Estimates from a network trained on simulations for known or invented materials (not simulated directly):

La3ReO6Cl3 [P63/m] was studied in ML-r2SCAN, where its static relative permittivity equals 18.3.
orthorhombic HgVO(SeO3)2 [#36] was studied in ML-r2SCAN+U and HSE06, where its static relative permittivity equals 10.6.